1. TiCd₂Co₃F₁₅ (#14), (010) facet: an ML model of the study of adsorption in HSE06+D4 (starting from r2SCAN's structures) ΔE_ads of F (HSE06-D4) 1.0 eV
2. Ga dissolved in Ru at 900 K: ML-r2SCAN meta-GGA grain boundary segregation free energy -0.5 eV
3. α-elemental chromium, isolated Nb impurity: ML-r2SCAN meta-GGA solution energy referenced to the solute's elemental chemical potential 0.8 eV
4. Ag₂ZnGeS₄ (#31), (010) facet, from the bulk band edges: ML-r2SCAN meta-GGA ionization potential 5.5 eV